Machine-learning estimates, not calculations

diamond cubic silicon [No. 227], substitutional vanadium neighboring interstitial Cu by ML-estimated HSE06 (remark: shallow levels aren't counted) → transition level above valence band (+2/+1) 0.15 eV
monoclinic HfO2 [P21/c], Se_O-F_i pair by surrogate HSE06 (remark: shallow levels aren't counted) → transition level for +3/+1 relative to the VBM 1.41 eV
4H-SiC [P63mc], Mg at a Si site paired with a Sn atom occupying a C site by surrogate HSE06 (remark: shallow levels aren't counted) → +3/+2 level, VBM-referenced 0.01 eV
sapphire (Al2O3), nearest-neighbor pair of an Al interstitial and a Ta atom occupying an Al site by estimated HSE06 (remark: shallow levels aren't counted) → transition level above valence band (+1/0) 6.31 eV